Estimated by a model fitted to DFT

Task: estimate the ML-predicted HSE06 result for a complex of substitutional Be on the Ga sublattice and a La_Ga substitution in wurtzite GaN [P63mc] (remark: shallow levels aren't counted).
Answer: depth of the 0/-1 level below the CBM 2.29 eV

Q: What does ML-HSE06 give for the Cl_As-V_As pair in zinc-blende AlAs [F-43m]?
A: The binding energy (Fermi level at the conduction band's bottom) is 0.77 eV.

Task: estimate the surrogate HSE06 result for the nearest-neighbour configuration of the Si_O substitutional defect and the Sc_Hf substitutional defect in monoclinic HfO2.
Answer: stabilization energy of the pair in Sc_Hf(-1) + Si_O(0) → Sc_Hf–Si_O(-1) 0.39 eV

Q: What does ML-estimated r2SCAN give for Zn(Ta) diffusing via V(Ta) in TaC [Fm-3m] (rock-salt)?
A: The migration barrier is 4.36 eV.